| compound | space group | system | functional | ionization energy [eV] |
|---|---|---|---|---|
| lanthanum oxybromide (LaOBr) | P4/nmm | (110) surface | ML-r²SCAN | 6.31 |